Calculated results with some random noise added

| formula | symmetry | system | functional | remark | result |
|---|---|---|---|---|---|
| rock-salt TiC | - | vacancy-assisted W on Ti sites (with V_Ti) | approximate r2SCAN | The C atoms round a vacancy of Ti can bond to each other in many ways, of which a search meets only some | kinetic barrier to long-range diffusion (in all three dimensions) 6.51 eV |
| monoclinic HfO2 | - | Ta replacing a Hf atom beside a Sr atom occupying a Hf site | approximate HSE06 | - | binding energy (positive if they attract) (Sr_Hf(-2) + Ta_Hf(-1) → Sr_Hf–Ta_Hf(-3)) -0.69 eV |
| zinc-blende SiC | - | Al replacing a Si atom next to a H interstitial | approximate HSE06 | Al_Si(0) may not be converged | binding energy when E_F lies at the valence band's top 1.06 eV |
| α-Al2O3 | - | O interstitial paired with one O atom in an interstitial position at nearest-neighbour distance | approximate HSE06 | - | binding energy (positive if they attract) (between neutral defects) -0.12 eV |
| HfZrO4 | Pc | nearest-neighbour pair of Y at a site normally held by Hf and Ti at a site normally held by Hf, an ordered alloy | approximate HSE06 | the host may rearrange around Ti_Hf–Y_Hf(+1) | +1/0 thermodynamic level (from VBM) 0.14 eV |
| Si2N2O | - | Au interstitial in charge state -1, orthorhombic | approximate r2SCAN | - | migration enthalpy (along [0 0 1]) 0.42 eV |
| tetragonal SrTiO3 | - | vacancy of O next to a vacancy of O | approximate HSE06 | sensitive to the host's soft mode; the perfect host can distort, which the reference lacks; v_O–v_O(+4) may not be converged | equilibrium binding energy at the host's own trapped hole's level -0.21 eV |
| fluorite CaF2 | - | oxygen substituting for fluorine next to the fluorine vacancy | approximate HSE06 | the host may rearrange around O_F–v_F(+2); the host may rearrange around O_F(+1) | fixed-charge binding energy for O_F(+1) + v_F(+1) → O_F–v_F(+2) -0.18 eV |
| rutile SnO2 | - | Cu in interstitial configuration [+1] | approximate r2SCAN | - | hopping barrier for long-range diffusion (along [0 0 1]) 0.06 eV |
| β-Si3N4 | - | Al at a Si site paired with C on the N site | approximate HSE06 | - | binding energy (positive if they attract) (between neutral defects) 0.46 eV |
| quartz (SiO2) | P3221 | nearest-neighbor pair of Mg on the Si site and Mg in place of one Si atom | approximate HSE06 | Mg_Si–Mg_Si can rearrange into a lower defect; the host may rearrange around Mg_Si(0) | binding energy (positive if they attract) (Mg_Si(-1) + Mg_Si(0) → Mg_Si–Mg_Si(-1)) 3.31 eV |
| zircon-type ZrSiO4 | - | Al on Si's site | approximate HSE06 | - | transition level for +1/0 relative to the VBM 0.31 eV |
| zinc-blende GaAs | - | Si on As's site next to Si on As's site | approximate HSE06 | - | ε(0/-1) − E_V -0.05 eV |
| zinc-blende GaP | - | substitutional O on the P site and O at a site normally held by P on neighbouring sites | approximate HSE06 | the host may rearrange around O_P–O_P(0) | transition level above valence band (0/-2) 2.43 eV |
| wurtzite GaN | - | extra N atom between lattice sites immediately neighbouring the H_i defect | approximate HSE06 | - | thermodynamic +1/0 level above the valence band 1.31 eV |
| ZrO2 | - | interstitially diffusing In in the +1 charge state, monoclinic | approximate r2SCAN | - | long-range migration barrier (within the (1 0 0) plane) 1.76 eV |
| wurtzite AlN | P63mc | germanium on the aluminum site paired with an O_N substitution | approximate HSE06 | - | binding energy of the -2 complex 1.99 eV |
| cubic Y2O3 | Ia-3 | N on O's site next to a vacancy of Y | approximate HSE06 | - | binding energy (positive if they attract) (N_O(+2) + v_Y(0) → N_O–v_Y(+2)) 5.82 eV |
| diamond cubic Si | - | first-neighbour pair formed by a single Al atom replacing Si and Ge occupying one Si site | approximate HSE06 | - | binding energy (positive if they attract) (between neutral defects) 0.2 eV |
| bulk 2H-WS2 | - | Re_W substitution beside Cl at a S site | approximate HSE06 | - | transition level above valence band (+1/0) 0.89 eV |
| hexagonal La2O3 | - | vacant O site adjacent to the La vacancy | approximate HSE06 | - | fixed-charge binding energy for v_La(-3) + v_O(+1) → v_La–v_O(-2) 0.87 eV |